Estimated by a model fitted to DFT

[ML-predicted DFT-HSE06] baddeleyite-type HfO2, (C_{i}–Cd_{Hf}) defect complex (remark: shallow levels aren't counted): E_CBM - E(-/2-) = 1.99 eV